Estimated by a model fitted to DFT

With estimated r2SCAN+rVV10, we obtain for I4/mmm Hf3Te2(001) on F-43m BeSe(100) (remark: this method failed a lab check: work of separation) a work of separation of 0.45 J/m².
With estimated r2SCAN+rVV10, we obtain for a P-6m2 MoC(10-11)/Fm-3m ScS(100) junction a work of separation of 2.69 J/m².
Calculations on P63/mmc Zr3Al3C5(0001) on Cmmm BiTi8O7(010) with estimated r2SCAN+rVV10 yield a work of separation of 2.13 J/m².
Calculations on a P6_3/mmc Re(0001)/P3_121 BiPO4(10-10) junction with estimated r2SCAN+rVV10 (remark: this method failed a lab check: work of separation) yield a work of separation of 1.11 J/m².
Calculations on Fd-3m LaPt2(111) on Fm-3m Rb2S(111) with estimated r2SCAN+rVV10 (remark: this method failed a lab check: work of separation) yield a work of separation of 1.03 J/m².
Calculations on a P6_3/mmc Os(10-10)/Pnma CaH2(001) junction with estimated r2SCAN+rVV10 (remark: this method failed a lab check: work of separation) yield a work of separation of 1.91 J/m².
With estimated r2SCAN+rVV10, we obtain for a Pm-3m LaSn3(110)/Ccce AuSn4(010) junction a work of separation of 1.14 J/m².
Calculations on a Fm-3m PbSe(111)/Fm-3m KCl(100) junction with estimated r2SCAN+rVV10 yield a work of separation of 0.19 J/m².
Calculations on a P-3m1 La2O2Se(01-11)/Cmcm InBr(010) junction with estimated r2SCAN+rVV10 yield a work of separation of 0.39 J/m².
With estimated r2SCAN+rVV10, we obtain for a Fm-3m Cu(100)/P6_3/mmc AuSn(10-10) junction a work of separation of 2.11 J/m².
With estimated r2SCAN+rVV10, we obtain for P-4m2 Ga2AsP(100) [zincblende (110)] on Ia-3 Y2O3(110) a work of separation of 1.64 J/m².
With estimated r2SCAN+rVV10, we obtain for a Pm-3m TmAu(111)/Im-3m W(110) junction a work of separation of 3.19 J/m².